These notes report only estimates from a machine-learned model of what the named methods would give, not calculations or measurements. Some random noise has been added.

Using ML-HSE06, we find that the pairing energy (isolated neutral defects minus neutral pair, positive if bound) for bulk hexagonal BN containing substitutional Sr on the B site and C at an interstitial site as nearest neighbours is 4.5 eV.
Applied to the Cr_i defect captured by the C vacancy in 4H-SiC, ML-HSE06 gives the neutral-pair binding energy (positive when the pair is more stable than its separate neutral parts) as about 3.8 eV.
ML-HSE06 | substitutional As on the Te site adjacent to As on the Te sublattice in CdTe (remark: all defects neutral) | defect-pair binding energy | -0.2 eV
Within ML-HSE06, the defect-pair binding energy (all species neutral, positive for attraction) for the first-neighbour pair formed by As at a site normally held by O and Hf on the Al sublattice in Al2O3 (C2/m) comes to 2.40 eV.
The table lists the ML-HSE06 binding energy (neutral pair relative to its separate neutral parts, positive if bound) for the Ti_i defect and Re on the W sublattice in adjacent positions in the WS2 (P63/mmc) lattice as about 0.8 eV.
For the nearest-neighbour pair of the Zn vacancy and a single Cr interstitial in ZnSe, we find the ML-HSE06 binding energy (cost of moving the two defects far apart, all species neutral) to be 5.0 eV.
